Nb₄C₂AsS (P6₃/m) by ML-DFT (r2SCAN) -> T_lum (film thickness 10 nm) 26.2 %
Ba5Ca10Sn9 (I4/mcm) by ML-DFT (r2SCAN) -> T_lum (film thickness 10 nm) 24.7 %
MgSc₄Zn₂ (P4̄m2) by ML-DFT (r2SCAN) -> T_lum (film thickness 10 nm) 30.6 %
Rh₃NiGe₂ (P3̄m1) by ML-DFT (r2SCAN) -> T_lum (film thickness 10 nm) 23.4 %
Ti₃ZnAl₂ (P4/mmm) by ML-DFT (r2SCAN) -> T_lum (film thickness 10 nm) 25.6 %
K₇Zn₂ (P3̄m1) by ML-DFT (r2SCAN) -> T_lum (film thickness 10 nm) 78.0 %
Ca₄La₂Sn₃Au₃ (Pm3̄m) by ML-DFT (r2SCAN) -> T_lum (film thickness 10 nm) 28.6 %
Cu₆OsRh (P3̄) by ML-DFT (r2SCAN) -> T_lum (film thickness 10 nm) 17.7 %
Ca₆Np₂Al₆Si₁₂Ir₉Au₃ (P4̄m2) by ML-DFT (r2SCAN) -> T_lum (film thickness 10 nm) 33.1 %
Hf₂Ti₂C₃ (C2/m) by ML-DFT (r2SCAN) -> T_lum (film thickness 10 nm) 31.4 %
Ca6Zn5Si (Cmmm) by ML-DFT (r2SCAN) -> T_lum (film thickness 10 nm) 37.8 %
Ca₂Ni₂Ga (Immm) by ML-DFT (r2SCAN) -> T_lum (film thickness 10 nm) 33.0 %
Al₇SnBi₄Au₈ (P31m) by ML-DFT (r2SCAN) -> T_lum (film thickness 10 nm) 18.4 %
HfMgS₂ (R3̄m) by ML-DFT (r2SCAN) -> T_lum (film thickness 10 nm) 57.2 %
YMgPtGa (I-4m2) by ML-DFT (r2SCAN) -> T_lum (film thickness 10 nm) 33.0 %
CoN₂Se (Cmcm) by ML-r2SCAN+rVV10 -> T_lum (film thickness 10 nm) 57.0 %